Estimates, from a fitted model

# ML-estimated band gap [electron-volts]; ML-estimated bulk modulus B [GPa]; ML-estimated formation enthalpy [eV/atom]
InGaSe4Au2: 0.93 54 -0.39
As2S0.04Se2.96: 1.90 18 -0.17
B0.94C0.06TeI: 2.03 15 0.09
CsAlSe2: 3.70 16 -1.40
barium arsenide: 0.85 34 -1.24
Sr0.6Sn0.4S: 2.07 46 -1.61
Ag2HgBi2Te5: 0.22 42 -0.17
Ga0.99PIn0.01: 2.26 90 -0.52